Surrogate-model predictions

Formula  Space group  System  Method  Result
polar orthorhombic HfO2  -  1NN complex of one Sc atom in place of a host Hf atom with the Mn_i defect  ML-estimated HSE06  binding energy (positive if they attract) (Sc_Hf(-1) + Mn_i(-2) → Sc_Hf–Mn_i(-3)) -0.04 eV
h-BN  -  Ta substituting for B immediately neighbouring substitutional Sc on the B site  estimated HSE06  binding energy evaluated at mid-gap 0.8 eV
zinc-blende ZnTe  -  complex of a C_Te substitution and a Cu_Zn substitution  ML-estimated HSE06  binding energy for E_F pinned at the valence band's top 0.22 eV
wurtzite GaN  -  Cl_N-Zn_Ga pair  ML-predicted HSE06  binding energy (positive if they attract) (Fermi level at mid-gap) 1.54 eV
antiferrodistortive SrTiO3  -  Sc on Sr's site next to Y on Sr's site  estimated HSE06  charge-neutral pair binding energy -0.16 eV
silicon  -  single Co interstitial with Pd substituting for Si as its nearest neighbour  ML-HSE06  binding energy when E_F lies at the conduction band's bottom 1.17 eV
wurtzite ZnO  P63mc  one Zn atom in an interstitial position and Fe substituting for Zn side by side  ML-predicted HSE06  binding energy, neutral complex from neutral partners 0.76 eV
4H-SiC  -  complex of Ga on the Si site and Sn replacing a C atom  ML-estimated HSE06  reaction energy gain for Ga_Si(-1) + Sn_C(0) → Ga_Si–Sn_C(-1) -0.17 eV